Surrogate-model predictions

Calculations on C replacing O adjacent to a F interstitial defect in alpha-tin monoxide [P4/nmm, #129] with ML-estimated DFT-HSE06 (remark: shallow levels aren't counted) yield a (+3/+5) CTL above the VBM of 0.24 eV.

With estimated DFT-r2SCAN, we obtain for Ru interstitial migration in boron nitride [P6₃/mmc, #194] (hexagonal, q=+2) a migration barrier of 0.65 eV.

Calculations on Y migration by the vacancy mechanism in CoSi2 [Fm-3m] (fluorite-type, on Si's site, paired with a vacancy of Si) with ML-estimated DFT-r2SCAN yield a migration barrier of 2.46 eV.

Calculations on Si replacing Al adjacent to Ta replacing Al in rhombohedral lanthanum aluminate [R-3c, #167] with ML-DFT-HSE06 yield a binding energy E_b (Si_Al⁺¹ + Ta_Al⁺¹ -> (Si_Al–Ta_Al)⁺², > 0 is attractive) of 0 eV.

With ML-estimated DFT-HSE06, we obtain for Ge replacing Al adjacent to a Cr interstitial defect in aluminum nitride (remark: shallow levels aren't counted) a (+3/+4) CTL below the CBM of 5.55 eV.

With estimated DFT-HSE06, we obtain for a Li interstitial defect adjacent to a N interstitial defect in magnesium oxide a binding energy E_b (Liᵢ⁺¹ + Nᵢ⁺³ -> (Liᵢ–Nᵢ)⁺⁴, > 0 is attractive) of -0.83 eV.

With surrogate DFT-r2SCAN, we obtain for Mn interstitial migration in zinc oxide (q=0) a migration barrier of 0.51 eV.

With surrogate DFT-r2SCAN, we obtain for Fe migration by the vacancy mechanism in ZrO2 [P21/c] (monoclinic, on Zr's site, paired with a vacancy of Zr, charge 0) a migration barrier of 2.98 eV.

With ML-estimated DFT-HSE06, we obtain for Li replacing In adjacent to a Cl interstitial defect in indium phosphide a binding energy E_b (Li_In⁻² + Clᵢ⁺¹ -> (Li_In–Clᵢ)⁻¹, > 0 is attractive) of 1.5 eV.

With ML-predicted DFT-HSE06, we obtain for B on Si's site next to Mg on Si's site in diamond cubic Si [Fd-3m] a binding energy E_b (E_F at the VBM, > 0 is attractive) of 0.78 eV.

Calculations on Sr replacing Hf adjacent to Te replacing O in monoclinic hafnium oxide with estimated DFT-HSE06 yield a binding energy E_b (Sr_Hf⁰ + Te_O⁺⁴ -> (Sr_Hf–Te_O)⁺⁴, > 0 is attractive) of 3.71 eV.

Calculations on a vacancy of Hf next to a vacancy of Si in HfSiO4 [I41/amd] with ML-estimated DFT-HSE06 yield a binding energy E_b (E_F at the VBM, > 0 is attractive) of 1.02 eV.